AgHgAlTe3 (C2221), (010) surface by ML-r2SCAN → r²SCAN adsorption energy of CO -0.4 eV
KSbAs₃ClO₆ (R3m), (11-20) facet by an ML model of the study of adsorption in HSE06+D4 (starting from r2SCAN's structures) → energy of adsorption of NH₃ from the D4-corrected HSE06 hybrid functional -1.0 eV